compound, space group, functional, resistivity times mean free path along worst axis [×10⁻¹⁶ Ω m²]
InRuZr, "P-6m2, no. 187", ML-r²SCAN, 16
ordered Sr0.5Ca0.5As, "P-62m, no. 189", ML-r2SCAN+rVV10, 777
Au2Ni6Pd3Zn, "P-3, no. 147", ML-r²SCAN, 13
Al9Pt3Rh6Sn6Y9Zn16, "P-3m1, no. 164", ML-r²SCAN, 41
Co6V7, "R-3m, no. 166", ML-r²SCAN, 22
Ga2Sr5, "C2/c, no. 15", ML-r²SCAN, 132
Ga3Nb2ScTi6, "Amm2, no. 38", ML-r²SCAN, 31
Ge2Mg2PtZn2, "Amm2, no. 38", ML-r²SCAN, 25